Within ML-DFT (r2SCAN), a neutral missing boron atom in SrB$_2$S$_4$ (Cccm) (B-rich limit) is found to have a formation energy of 3.94 eV.
A molybdenum-on-tantalum substitution in Ag$_3$TaS$_4$ (P$\bar{4}$3m) was studied in ML-DD-RSH-CAM (remark: further charges may be stable), where its transition level above valence band (+1/0) equals 1.05 eV.
a Re$_3$B contact on c-BN(110) was studied in ML-r2SCAN with HSE06 band edges (remark: this method failed a lab check), where its electron barrier equals 3.04 eV.
Within ML-r2SCAN+rVV10, Mg and Zn on each other's sites in Mn2MgZnBi4 (I-4m2) (charge: 0) is found to have an energy to exchange two nearby atoms of 0.05 eV.
Within ML-r2SCAN+rVV10, Cmc21 BaMgF4(010) on Fm-3m Ba2MgWO6(110) (remark: this method failed a lab check) is found to have a work of separation of 0.81 J/m².
Within ML-r2SCAN+rVV10, Co(0001) on IrO2(101) (rutile structure) (remark: this method failed a lab check) is found to have a work of separation of 3.14 J/m².
Within ML-r2SCAN with HSE06's shift, amorphous Sn$_{24.3}$Te$_{4.8}$Zn$_{3.4}$Ta$_{1.7}$O$_{65.8}$ (remark: a learned potential made the glass; this method failed a lab check) is found to have a predicted Tauc gap of 2.73 eV.
Within ML-DFT (r2SCAN), V$_4$Se (P2/c) is found to have a formation energy of -0.29 eV/atom.
crystalline IrZn on amorphous Al$_2$O$_3$, with 7 O/nm² at the interface was studied in ML-DFT (r2SCAN) (remark: a learned potential made the glass), where its unrelaxed work of separation equals 2.29 J/m².
Within ML-DFT (r2SCAN), Ca$_3$Ti$_2$O$_7$ (I4/mmm) is found to have a hole mass of 2.04 m_e.
crystalline Ti3HfN4 on amorphous HfO2 with 4.5 O/nm² between them was studied in ML-DFT (r2SCAN) (remark: a learned potential made the glass), where its unrelaxed work of separation equals 4.81 J/m².
Within ML-DFT (r2SCAN), CGe$_3$O$_8$(010) surface (Immm) (from the bulk band edges) is found to have an ionization potential of 8.41 eV.
Within ML-r2SCAN+rVV10, amorphous La$_{30.2}$Hf$_{11.2}$O$_{40.4}$N$_{18.2}$ (remark: a learned potential made the glass) is found to have a density of 7.00 g/cm³.
LuNb$_2$Pd$_3$(001) surface (Immm) was studied in ML-DFT (r2SCAN), where its work function equals 3.98 eV.
Within ML-DFT (r2SCAN), Ba$_2$Zn$_3$Ag$_2$ (C2/m) is found to have a plasma frequency of 3.80 eV.
Sr$_6$Al$_{22}$In$_3$Rh$_2$ (Pmmm) was studied in ML-DFT (r2SCAN), where its shear modulus equals 45.5 GPa.
the MoSi$_2$(110)/Bi(0001) interface was studied in ML-r2SCAN+rVV10 (remark: this method failed a lab check), where its work of separation equals 1.05 J/m².
Within ML-DFT (r2SCAN), Ca2InSbO6 (P21/c) (at 300 K) is found to have an isotopically pure lattice thermal conductivity of 5.1 W/(m K).
the hexagonal Sr(10$\bar{1}$0)/rhombohedral Sb$_2$Te$_3$(0001) interface was studied in ML-r2SCAN+rVV10 with HSE06 band edges (remark: this method failed a lab check), where its electron barrier equals -0.24 eV.
Within ML-DFT-PBEsol, Zn$_2$CN (R$\bar{3}$m) is found to have a resistivity at 300 K of 21.8 μΩ cm.
LaCoCuC$_2$ (I$\bar{4}$m2) was studied in ML-hybrid DFT (HSE06), where its predicted band gap equals 0.00 eV.
Ga$_2$AlP$_3$ (P3m1) was studied in ML-r2SCANh (remark: without LO-TO splitting), where its highest zone-center phonon equals 452 cm-1.
BaYIO6 (I4mm) was studied in ML-DFT (r2SCAN), where its electron effective mass equals 0.66 m_e.
Within ML-DFT (r2SCAN), the silicon–technetium anti-site defect pair in TcSi$_2$ (P6$_4$22) (charge: 0) is found to have an energy to exchange two nearby atoms of 3.84 eV.
Within ML-r2SCAN with HSE06 band edges, a PtIn$_2$ contact on Si(001) (remark: this method failed a lab check) is found to have an electron barrier of 0.71 eV.
Sc$_2$I$_2$Ti$_3$O$_{10}$ (I4/mmm) was studied in ML-DFT (r2SCAN) (remark: without LO-TO splitting), where its highest zone-center phonon equals 859 cm-1.
amorphous Mg$_{24.9}$W$_{15.3}$O$_{37.7}$N$_{22.1}$ was studied in ML-r2SCAN with HSE06's shift (remark: a learned potential made the glass; this method failed a lab check), where its predicted Tauc gap equals 3.56 eV.
Within ML-RPBE, Mn$_3$Co$_4$(110) surface (I4/mmm) is found to have an adsorption energy of CO by RPBE of -1.67 eV.
Mg6NiCu (Pmm2) was studied in ML-DFT (r2SCAN), where its shear modulus equals 26.6 GPa.
amorphous SiO2/HfO2 with an oxide layer of 75% Li and 25% In was studied in ML-DFT (r2SCAN) (remark: a learned potential made the glass; this method failed a lab check; the HfO2 is largely crystalline), where its threshold shift equals -0.760 V.
Within ML-DFT (r2SCAN), Na$_{11}$HfAs$_5$ (Cm) is found to have an electronic permittivity of 6.41.
Within ML-DFT (r2SCAN), CrMo$_2$S$_4$(001) surface (C2/c) is found to have an adsorption energy of CO by r2SCAN of -1.36 eV.